compound	symmetry	method	result
Ca25NiS24	Immm, No. 71	ML-r²SCAN	clamped-ion permittivity ε_∞ computed with the r2SCAN functional 4.9
Sr2TaO3N	Immm, No. 71	ML-HSE	electronic part of the relative permittivity (ε_el) 4.9